Approximate values from a learned model (not simulated directly)

Calculations on the β-Ga1.25Al0.75O3/β-In0.25Al0.75GaO3 heterojunction, strained to β-Al0.5In0.5GaO3 (−201) with an ML model of a dielectric-dependent hybrid+SOC (remark: this method failed a lab check) yield an electron barrier from the first layer into the second of 0.01 eV.
Calculations on La3CoGa2 (C2/c) with ML-DFT (r2SCAN) yield an estimated band gap of 0.00 eV.
Calculations on the iron(110)–yttrium oxyfluoride (0001) (rhombohedral oxyfluoride type) interface with ML-r²SCAN+rVV10 (remark: this method failed a lab check) yield a work of separation of 0.56 J/m².
Calculations on the (001) surface plane of C4H6HgN8 (I41/a) (from the bulk band edges) with ML-hybrid DFT (HSE06) yield an ionization potential of 7.77 eV.
Calculations on glassy Ga0.39Si0.31Al0.2B0.1O1.655 with ML-r²SCAN+rVV10 (remark: a learned potential made the glass) yield a density of 3.37 g/cm³.
With ML-hybrid DFT (HSE06), we obtain for the point defect Ca_{i} in Ca5SeS4 (C2/m) (remark: further charges may be stable) a transition level above valence band (+1/0) of 3.24 eV.
With ML-DFT (r2SCAN), we obtain for Hf2VN4 (P63/mmc) a formation energy of -1.44 eV/atom.
With ML-hybrid DFT (HSE06), we obtain for Cs2SbF5 (Cmcm) an estimated band gap of 6.02 eV.
Calculations on lutetium diboride in contact with 4H-SiC(000-1) with ML-DFT (r2SCAN) yield an interface energy of 1.18 J/m².
With ML-RPBE, we obtain for the (110) surface plane of PrPd2Ga2 (P4/nmm) an adsorption energy of H by RPBE of -0.32 eV.
Calculations on Cs2Y2Si2S (I4/mmm) with ML-hybrid DFT (HSE06) yield an estimated band gap of 0.00 eV.
With ML-DFT (r2SCAN), we obtain for glassy In0.72Al0.18Mg0.1O1.45 (remark: a learned potential made the glass) a static dielectric constant of 14.4.